Rough figures, taken from calculations and perturbed at random

m-HfO2, C_O-N_O / approximate HSE06 hybrid DFT (remark: a level of C_O–N_O may be missing) / binding energy (C_O^+2 + N_O^-1 -> (C_O-N_O)^+1, > 0 is attractive): 2.59 eV